Learned estimates of DFT results for possibly hypothetical materials

Calculations on the interface between Nb3Fe and a-ZrO2 with ML-DFT-r2SCAN (remark: a learned potential made the glass) yield a work of adhesion Wad for rigid separation of 3.3 J m⁻². With ML-r2SCAN, without spin-orbit coupling, over all directions, we obtain for Zn5Si28P4 (space group P2/m) a conduction-band effective mass of 0.4 mₑ. With ML-DFT-r2SCAN, we obtain for amorphous Ge64B36 oxynitride with 25% N (remark: a learned potential made the glass) a total dielectric constant (electronic + ionic) of 6.4. Calculations on LiF(100) grown on VFeSb(110) with ML-r2SCAN+rVV10 (remark: this method failed a lab check) yield a separation work of 0.4 J m⁻². With ML-r2SCAN+rVV10, we obtain for a-BMgGeOx (B:Mg:Ge = 81:13:6) (remark: a learned potential made the glass) a formation energy of -2.5 eV per atom. Calculations on Ta2MgSe (space group R-3m) with ML-DFT-r2SCAN yield an electron-phonon resistivity at 300 K of 47 μΩ·cm. Calculations on Sr3Cd2P2Se2 (space group R-3m) with ML-DFT-r2SCAN yield an εs of 14. With ML-r2SCAN+U, we obtain for MnInPO4 (space group Pna21) an incompressibility of 49 GPa. Calculations on BaZrH2Br8 (space group P-1) with ML-r2SCAN+rVV10 yield a conduction-band effective mass of 4 mₑ. Calculations on a (10-1)-oriented Ni3NbO8 surface (space group P2/m) with ML-DFT-r2SCAN yield a work function of 6.8 eV. With ML-r2SCAN+rVV10, we obtain for TaTeS (space group P3m1) a modulus of rigidity of 27 GPa. Calculations on a-SiO2/a-HfO2 (oxide layer: 50% Dy + 50% Te) with ML-DFT-r2SCAN (remark: a learned potential made the glass; this method failed a lab check; the HfO2 is largely crystalline) yield a threshold voltage shift of -0.48 V. Calculations on Pm-3m CuAu3(110) on I41/a BaAu2O4(110) with ML-r2SCAN+rVV10 (remark: this method failed a lab check) yield a separation work of 2.2 J m⁻². Calculations on the Sn(100)/monazite-structured LaPO4(001) interface with ML-r2SCAN+rVV10 (remark: this method failed a lab check) yield an ideal work of separation (W_sep) of 0.5 J m⁻². With ML-DFT-HSE06, we obtain for Ti3Co2Zn3 (space group P-62m) a predicted band gap of 0.0 eV. Calculations on a (100)-oriented HfWO4 surface (space group Pmn21) with ML-r2SCAN+U yield a surface energy γ of 1.5 J m⁻².